This document contains no calculations or measurements, only machine-learned estimates of what each named method would give. Some random noise has been added.

Our estimated HSE06 estimate of the binding energy for Re occupying one Si site and the Cr-on-Si substitution on neighbouring sites in SiGe (remark: all defects neutral) is about 0.3 eV.
For the binding energy for one Nb atom in place of a host Ge atom and the vanadium interstitial side by side in SiGe, ordered as zinc blende (the real alloy is random) (remark: all defects neutral), the estimated HSE06 value is about 1.5 eV.
Estimated pair stabilization energy (energy saved by combining two neutral defects into a neutral complex) for the nearest-neighbour configuration of S on the Si sublattice and Te at a site normally held by Si in Si (estimated HSE06): about 2.3 eV.
Evaluating the binding energy for an extra Hf atom between lattice sites adjacent to a single Zn atom replacing Ge in SiGe (F-43m) (remark: all defects neutral) with estimated HSE06 gives 2.1 eV.
If you need the capture energy (drop in energy on adding one neutral interstitial to the neutral cluster) for an extra Cu atom between lattice sites added to the PV complex in germanium, estimated HSE06 gives 4.03 eV.
What does estimated HSE06 give for the binding energy of the added interstitial of an extra Pt atom between lattice sites added to the P4V cluster in Ge (remark: all defects neutral)? 3.7 eV.
Method: estimated HSE06; property: binding energy (energy released when two neutral defects form a neutral pair); structure: the nearest-neighbour configuration of Sb occupying one Si site and an interstitial Mn atom in silicon; value: 0.09 eV.
Checked the estimated HSE06 defect-defect binding energy for Sb on the Ge sublattice as a nearest neighbour of Ag at an interstitial site in SiGe (remark: all defects neutral) and got 0.0 eV.
In estimated HSE06, the pair binding strength (energy by which the neutral pair lies below its separate neutral constituents) associated with substitutional H on the Si site and one Ru atom in an interstitial position side by side in SiGe, ordered as zinc blende (the real alloy is random) is about 3.0 eV.
At the estimated HSE06 level, the stepwise interstitial binding energy for the Al_i defect bound to the SeV complex in Si (remark: all defects neutral) is about 5.4 eV.
System: an extra Pd atom between lattice sites in the first coordination shell of one Sc atom in place of a host Si atom in SiGe (F-43m); functional: estimated HSE06; neutral-pair binding energy (positive when the pair is more stable than its separate neutral parts): 1.5 eV.
